Estimates for ideal, clean interfaces

ML-estimated r2SCAN+rVV10 gives Pa-3 PtAs2 (110) covered by P42/nmc HfO2 (100) a work of separation of 1.01 J/m².